Output of a DFT surrogate for materials that may not exist

We ran ML-DFT-r2SCAN on intermetallic Sr₂AlZn₇ [P4̄m2, No. 115] and found that its L* is 85.9.